Zr8Co2Mo2Pt3Rh9 in P-6m2 by ML-DFT-r2SCAN → predicted band gap 0.00 eV
Ba13Sc3 in Amm2 by ML-DFT-r2SCAN → predicted band gap 0.00 eV
tetragonal TiCrSi2Rh2In2 in P-4m2 by ML-DFT-r2SCAN → predicted band gap 0.00 eV
Cs3Mn2SbO6 in C2/m by ML-DFT-r2SCAN → predicted band gap 1.36 eV